Wherever a method is named below, the value is a machine-learned estimate of what it would give, not a calculation or measurement. Some random noise has been added.

Applied to the Ta(110)/Ti-terminated Ti$_{5}$Si$_{3}$(0001) stack with F impurities at 7.0e14 cm⁻² between the layers (remark: this method has passed no lab check, and failed one on pairs that react), estimated r2SCAN+rVV10 gives the work of adhesion (energy per area to part the interface into relaxed surfaces, leaving the impurity where the energy is lower) as about 1.5 J/m².
For reference, the estimated DFT (r2SCAN) interfacial work of separation (both surfaces relaxed, impurity retained by the one that binds it more strongly) for an overlayer of CuZn(110) on Ni$_{2}$Si(210) with 1.1e15 atoms/cm² of F at the buried interface (remark: not checked against measurements) is 1.01 J/m².
Estimated relaxed work of separation for the Mg(0001)/TiB(210) interface after the addition of 10.2 O atoms per square nanometre (remark: this method has passed no lab check, and failed one on pairs that react) (estimated r2SCAN+rVV10): about 1.2 J/m².
Next is Sn(100) bonded to Li$_{2}$O(111) with B at 5.1 atoms per nm² in between (remark: not checked against measurements), where estimated DFT (r2SCAN) puts the relaxed work of separation (impurity left on the energetically preferred surface) at 0.6 J/m².
Q: What is the estimated DFT (r2SCAN) interfacial work of separation (both surfaces relaxed, impurity retained by the one that binds it more strongly) for the TiN(001)/CoSi(110) stack with 6.5 N atoms per square nanometre between the layers (remark: not checked against measurements)? A: 0.96 J/m².
In this work, the work of separation (relaxed, with the impurity staying on whichever surface gives the lower energy) for an interface holding N impurities at 9.0e14 cm⁻² between W(110) and PtSi(111) (remark: not checked against measurements) at the estimated DFT (r2SCAN) level is 1.8 J/m².
For the relaxed separation energy per unit area for In(101) on ZrSi$_{2}$(001) with B at a dose of 5.5e14 cm^-2 between them (remark: this method has passed no lab check, and failed one on pairs that react), the estimated r2SCAN+rVV10 value is about 1.06 J/m².
Checked the estimated DFT (r2SCAN) interfacial work of separation for a film of CoAl(110) on MgO(001) with S at 1.9 atoms per nm² at the interface (remark: not checked against measurements) and got 0.02 J/m².
[estimated r2SCAN+rVV10] The film-substrate work of separation (including relaxation, with the impurity remaining on the surface where it is more stable) for an overlayer of Rh(001) on polar orthorhombic hafnia-type HfO$_{2}$(100) with 7.9 atoms of C per square nanometre at the buried interface (remark: this method failed a lab check: a work of adhesion's change between two substrates) is 0.5 J/m².
Property: interfacial work of separation; system: the Cu(111)/YF$_{3}$(010) stack with a sheet density of 5.4e14 F atoms per cm² between the layers (remark: not checked against measurements); estimated DFT (r2SCAN) value: about 0.53 J/m².
The predicted relaxed adhesion energy (work per area to split the interface, minimized over which surface keeps the impurity) for the interface between Sb(0001) and RuB$_{2}$(110) containing 9.9 Cl atoms per square nanometre (remark: this method has passed no lab check, and failed one on pairs that react), using estimated r2SCAN+rVV10, is about 0.4 J/m².
Question: For an overlayer of Tl(0001) on SnO2-terminated BaSnO$_{3}$(001) with 2.9e14 atoms/cm² of F at the buried interface (remark: this method failed a lab check: a work of adhesion's change between two substrates), what is the relaxed work of separation (cost per unit area of detaching the film, with the impurity on the more favourable face) in estimated r2SCAN+rVV10? Answer: 1.2 J/m².
Estimated relaxed adhesion energy (work per area to split the interface, minimized over which surface keeps the impurity) for a film of Pt$_{3}$Sn(111) on PbO(001) with 6.3 atoms/nm² of S at the interface (remark: this method failed a lab check: a work of adhesion's change between two substrates) (estimated r2SCAN+rVV10): about 0.47 J/m².
For the relaxed work of separation of an interface holding an amount of O equivalent to 1/3 ML between Ag(111) and C49-type TiSi$_{2}$(111) (remark: not checked against measurements), estimated DFT (r2SCAN) yields 1.07 J/m².
We consider B-terminated NbB$_{2}$(0001) coated with Cu(111), with C at 1/3 monolayer coverage at the boundary (remark: this method has passed no lab check, and failed one on pairs that react), for which the estimated r2SCAN+rVV10 work of adhesion (energy per area to part the interface into relaxed surfaces, leaving the impurity where the energy is lower) is 2.8 J/m².
For the work of separation after relaxation of the Au(111)/Co-terminated CoSi(111) interface after the addition of 11.1 N atoms per square nanometre (remark: this method has passed no lab check, and failed one on pairs that react), estimated r2SCAN+rVV10 yields 1.1 J/m².
The estimated DFT (r2SCAN) number for the relaxed work of separation (cost per unit area of detaching the film, with the impurity on the more favourable face) of W(110)/ZrN(001) with Mn at 4.8 atoms per nm² between film and substrate (remark: not checked against measurements) is 2.8 J/m².
